# Values estimated by a neural network for real and hypothetical materials (not calculations)

Calculations on the lithium cobalt fluoride LiCo<sub>2</sub>F<sub>6</sub> (P4<sub>2</sub>nm, tetragonal) with ML-r²SCAN+U shifted to the HSE06 gap yield a refractive index at 589 nm of 1.68. Calculations on Gd1 Mg2 Si1 (Cmcm, orthorhombic) with ML-r2SCAN yield a size of the spin polarisation at Fermi level of 3.8 %.